Estimates, from a fitted model

Columns: ML-estimated thermal conductivity [W/(m K)]; ML-estimated enthalpy of formation [eV/atom]
Cd0.94Zn0.06GeP2 (I-42d): 8.4, -0.19
SrB₂P₂O₈F₂: 2.57, -2.93
NaNiSn: 16.7, -0.21
K₃Cr₂Ag₁₅Te₁₂: 0.273, -0.33
Rb₈SnBi₄Br₁₂Cl₁₂: 0.295, -1.46
SrAs₃: 1.19, -0.63
Rb₂EuTi₂FeO₈: 2.18, -2.85
Sb3Ag5S7: 0.359, -0.22